Surrogate-model predictions for real and hypothetical materials (not first-principles results).

an ML model of a dielectric-dependent hybrid with spin–orbit coupling run on PbZrₓHf₁₋ₓO₃ (x = 0.25)–SrSnO₃ heterointerface grown on La₀.₅Bi₀.₅In₀.₅Lu₀.₅O₃(001) (remark: this method failed a lab check) finished: conduction band lineup (SrSnO₃ measured from PbZr₀.₂₅Hf₀.₇₅O₃) = -0.77 eV
ML-r2SCAN run on Nb2Rh4P3 (space group P-62m), (21-31) surface finished: meta-GGA (r2SCAN) adsorption energy for *H = -0.86 eV
ML-r2SCAN+rVV10 run on NiAl(110)/ML PdS₂ junction finished: rigid work of separation = 1.73 J/m²
ML-r2SCAN run on Rh (space group P6₃/mmc, #194), single palladium impurity atom finished: impurity solution energy relative to its pure element = 0.28 eV
an ML model of a dielectric-dependent hybrid with spin–orbit coupling run on SrₓPb₁₋ₓTiO₃ (x = 0.5)–BaSnₓTi₁₋ₓO₃ (x = 0.25) heterointerface grown on SrTiO₃(001) (remark: this method failed a lab check) finished: valence band lineup (Sr₀.₅Pb₀.₅TiO₃ measured from BaSn₀.₂₅Ti₀.₇₅O₃) = 1.18 eV
ML-r2SCAN+rVV10 run on Ce(111) on LaAlO3(10−14) (rhombohedral perovskite structure) (remark: this method failed a lab check) finished: ideal work of separation = 1.71 J/m²
ML-r2SCAN+D3 run on amorphous Y₀.₂Ga₀.₀₅Ge₀.₂₈Se₀.₄₇ (remark: a learned potential made the glass) finished: estimated electronic band gap ignoring tail states = 1.88 eV
an ML model of the study of a defect (r2SCAN+rVV10, against HSE06's band edges) run on RbUTiO₅ (space group Pmmm, #47), Ta_U (remark: further charges may be stable) finished: E_f(defect) at EF = (EV + EC)/2 for the most favorable chemical potentials = 0.90 eV
ML-RPBE run on PtV₂Te₃ (space group Cmcm, #63), (110) surface plane finished: nitrogen adsorption energy calculated with the RPBE functional = 0.53 eV
ML-HSE06 run on amorphous As26Ag5Se32S37 (remark: a learned potential made the glass) finished: estimated electronic band gap ignoring tail states = 2.15 eV
ML-HSE06 with spin–orbit coupling run on Cd0.75Mg0.25Te/MgTe on MgTe(110) (remark: this method failed a lab check) finished: valence band lineup (Cd₀.₇₅Mg₀.₂₅Te measured from MgTe) = 0.59 eV
ML-r2SCAN run on chromium in silver at 600 K finished: GB segregation free energy = -0.04 eV
ML-r2SCAN+U run on SrBiO2Cl (space group Cmcm), (334) surface finished: surface energy γ = 0.52 J/m²
ML-r2SCAN+rVV10 with HSE06 band edges run on Fm-3m TbAs(100) on I4/mmm SnF4(001) (remark: this method failed a lab check; 4f levels left out) finished: Ec − EF at the interface = 0.03 eV
ML-r2SCAN+rVV10 run on Ni₂PS₂ bilayer (remark: this method failed a lab check) finished: W_sep = 0.382 J/m²
ML-r2SCAN run on amorphous Zr₀.₃₈Ta₀.₁W₀.₀₈B₀.₄₄ (remark: a learned potential made the glass) finished: formation energy = -0.33 eV atom⁻¹
ML-r2SCAN run on LaPt2 on In2AsP(001) finished: specific interfacial energy = 0.03 J/m²
ML-HSEsol run on Zn4SeS3 (space group Pmn21) finished: ε(0) = 8.4
ML-r2SCAN run on SrBeBiH (space group P2/c, #13) (remark: without LO-TO splitting) finished: highest-frequency Γ mode without LO–TO splitting = 1535 cm^-1
ML-r2SCAN with HSE06 band edges run on wurtz-stannite Cu₂ZnSiS₄, Fe_Zn, growth conditions most conducive to defect formation (remark: further charges may be stable) finished: defect formation energy with EF halfway between the VBM and CBM = 0.06 eV
ML-r2SCAN run on ordered Hf₀.₂₅Ti₀.₇₅C (space group Pm-3m, #221) finished: Drude plasma frequency = 3.51 eV
ML-r2SCAN run on Ca₃Mg₂Ti₅N₁₀ (space group Pbca, #61) finished: electronic dielectric permittivity εel (r2SCAN meta-GGA) = 8.2
ML-r2SCAN+rVV10 run on LaSeF(0001) grown on rhombohedral InSe(0001) (remark: this method failed a lab check) finished: ideal work of separation = 0.23 J/m²
ML-r2SCAN+rVV10 run on PtTe₂/ML SnO junction finished: rigid work of separation = 0.22 J/m²